Surrogate-model predictions

3C-SiC (space group F-43m, no. 216), sulfur on the carbon site complexed with gold on the carbon site (SC–AuC) by ML-estimated hybrid DFT (HSE06) → E<sub>b</sub> for (Au<sub>C</sub>-S<sub>C</sub>)<sup>×</sup> from Au<sub>C</sub>′′ + S<sub>C</sub><sup>••</sup> (isolated defects minus complex) 1.7 eV
θ-Al<sub>2</sub>O<sub>3</sub>, strontium on the aluminum site complexed with strontium on the aluminum site (SrAl–SrAl) by surrogate hybrid DFT (HSE06) (remark: shallow levels aren't counted) → transition level ε(2+/+) measured from the VBM 0.49 eV
GaN, interstitial sodium atom complexed with sulfur on the nitrogen site (Na<sub>i</sub>–S<sub>N</sub>) by surrogate hybrid DFT (HSE06) → E<sub>b</sub> for (S<sub>N</sub>-Na<sub>i</sub>)<sup>••</sup> from S<sub>N</sub><sup>•</sup> + Na<sub>i</sub><sup>•</sup> (isolated defects minus complex) -0.42 eV
monoclinic ZrO<sub>2</sub>, indium on the zirconium site complexed with barium on the zirconium site (InZr–BaZr) by ML-estimated hybrid DFT (HSE06) → E<sub>b</sub> for (Ba<sub>Zr</sub>-In<sub>Zr</sub>)′′′ from Ba<sub>Zr</sub>′′ + In<sub>Zr</sub>′ (isolated defects minus complex) -0.1 eV
monoclinic HfO<sub>2</sub>, zirconium on the hafnium site complexed with selenium on the oxygen site (ZrHf–SeO) by surrogate hybrid DFT (HSE06) → E<sub>b</sub> for neutral defects (isolated defects minus complex) 0.06 eV
Si, interstitial carbon atom complexed with oxygen on a lattice site (C<sub>i</sub>–O<sub>Si</sub>) by ML-predicted hybrid DFT (HSE06) → E<sub>b</sub> for neutral defects (isolated defects minus complex) 3.1 eV
GaAs, indium on the gallium site complexed with carbon on the arsenic site (InGa–CAs) by ML-predicted hybrid DFT (HSE06) → E<sub>b</sub> for (C<sub>As</sub>-In<sub>Ga</sub>)′ from C<sub>As</sub>′ + In<sub>Ga</sub><sup>×</sup> (isolated defects minus complex) 0.07 eV
α-quartz SiO<sub>2</sub> (space group P3<sub>2</sub>21, no. 154), carbon on the silicon site complexed with beryllium on the silicon site (CSi–BeSi) by estimated hybrid DFT (HSE06) (remark: shallow levels aren't counted) → transition level ε(0/-) measured from the VBM 2.31 eV
beta-Si<sub>3</sub>N<sub>4</sub>, tin on the silicon site complexed with carbon on the nitrogen site (SnSi–CN) by estimated hybrid DFT (HSE06) (remark: shallow levels aren't counted) → transition level ε(0/-) measured from the VBM 2.06 eV